These calculated values have been blurred a little, so none is exact.

Evaluating the transition level above valence band (-2/-4) for the tin–vacancy complex (Sn_Hf–V_Hf) in monoclinic hafnium(IV) oxide (remark: the host may rearrange around Sn_Hf–v_Hf(-2); Sn_Hf–v_Hf(-4) may not be converged; Sn_Hf–v_Hf can rearrange into a lower defect) with approximate HSE06 hybrid DFT gives about 2.36 eV.
The predicted transition level above valence band (+1/-1) for the nitrogen–sulfur complex (N_O–S_O) in monoclinic hafnium(IV) oxide (P2₁/c, monoclinic) (remark: a level of N_O–S_O may be missing), using approximate HSE06 hybrid DFT, is about 3.55 eV.
Our approximate HSE06 hybrid DFT estimate of the transition level above valence band (+1/0) for Ga on Al's site next to Ga on Al's site in α-Al2O3 (R-3c) is about 0.11 eV.
Result for C on B's site next to Mg on B's site in h-BN (P63/mmc) (remark: C_B–Mg_B(-2) has rearranged away from the named sites), approximate PBE0 level, transition level above valence band (0/-2): about 5.29 eV.
We consider the silicon–vacancy complex (Si_N–V_N) in beta-trisilicon tetranitride (remark: Si_N–v_N(-4) may not be converged; at or just beyond a band edge in HSE06), for which the approximate HSE06 hybrid DFT transition level above valence band (-3/-4) is 6.1 eV.
What does approximate HSE06 hybrid DFT give for the transition level above valence band (+1/-1) of the fluorine–magnesium complex (F_O–Mg_Hf) in ferroelectric orthorhombic hafnium(IV) oxide (remark: the host may rearrange around F_O–Mg_Hf(+1))? 0.98 eV.
Using approximate HSE06 hybrid DFT, we find that the transition level above valence band (-2/-3) for the boron–vacancy complex (B_Al–V_Al) in wurtzite aluminium nitride (P6₃mc, hexagonal) (remark: B_Al–v_Al can rearrange into a lower defect) is 3.07 eV.
The approximate PBE0 value of the transition level above valence band (+1/0) for the fluorine–lanthanum complex (F_O–La_Zr) in monoclinic zirconium(IV) oxide is 0.50 eV.
In this work, the transition level above valence band (+3/+1) for the arsenic–nitrogen complex (As_N–Nᵢ) in wurtzite gallium mononitride (P6₃mc, hexagonal) (remark: As_N–N_i(+3) has rearranged away from the named sites) at the approximate HSE06 hybrid DFT level is 1.36 eV.
The transition level above valence band (-1/-2) for Li on Ga's site next to Zn on Ga's site in beta-Ga2O3 (C2/m), according to approximate r2SCAN meta-GGA, is 0.67 eV.
Density functional theory with approximate PBE0 puts the transition level above valence band (+1/0) for the fluorine–yttrium complex (F_O–Y_Zr) in zircon-type ZrSiO₄ at 0.23 eV.
Entry for the hafnium–vacancy complex (Hf_Al–V_Al) in wurtzite aluminium nitride: approximate HSE06 hybrid DFT transition level above valence band (-1/-2) = about 2.36 eV.
